Surrogate-model predictions

At the ML-predicted HSE06 level, As on O's site next to interstitial Cu in α-Al2O3 in R-3c (remark: shallow levels aren't counted) shows a transition level above valence band (+5/+4) of 0.63 eV.
At the ML-estimated HSE06 level, interstitial Cu next to interstitial Li in diamond cubic Si (remark: shallow levels aren't counted) shows a ε(+1/0) referenced to the valence band edge of 0.93 eV.
At the ML-HSE06 level, substitutional B on the Al sublattice next to Mn in place of one Al atom in wurtzite AlN (remark: shallow levels aren't counted) shows a transition level above valence band (+1/0) of 1.39 eV.
At the ML-predicted HSE06 level, Ti at a Hf site next to substitutional W on the Hf sublattice in monoclinic HfO2 in P21/c (remark: shallow levels aren't counted) shows a +2/+1 level below the conduction band minimum of 2.79 eV.
According to ML-predicted HSE06, substitutional rhenium on the gallium sublattice next to substitutional tungsten on the zinc sublattice in InGaZnO4 in P2/m (an ordered alloy) has a binding energy (positive if they attract) (between neutral defects) of 0.51 eV.
According to ML-HSE06, Re on Ca's site next to S on F's site in fluorite CaF2 (remark: shallow levels aren't counted) has a +6/+4 level relative to the VBM of 1.55 eV.
At the ML-HSE06 level, a fluorine atom at an interstitial site beside a silicon atom occupying a nitrogen site in hexagonal GaN shows an energy gain upon Si_N(+3) + F_i(+1) + h⁺ → Si_N–F_i(+5) of 3.55 eV.
At the ML-predicted HSE06 level, the Bi-on-Ge substitution paired with I at a site normally held by Ge at nearest-neighbour distance in diamond-cubic Ge in Fd-3m shows a E_B (neutral) of 0.9 eV.